| compound | theory | remark | band offset VBM(Cd0.625Mg0.375Te) − VBM(ZnO) [eV] |
|---|---|---|---|
| Cd0.625Mg0.375Te/ZnO on CdTe(001) | ML-HSE06 + spin-orbit coupling | this method failed a lab check | 0.02 |